Output of a DFT surrogate for real and hypothetical materials (not simulated directly):

Fm-3m TaC(100) on Amm2 BaTiO3(100) by ML-r2SCAN+rVV10 (remark: this method failed a lab check) → work per unit area to separate the interface into two free surfaces 1.7 J/m^2
ThTe(110) (Pm-3m)/CdS(110) (F-43m) junction by ML-r2SCAN+rVV10 (remark: this method failed a lab check) → work per unit area to separate the interface into two free surfaces 1.4 J/m^2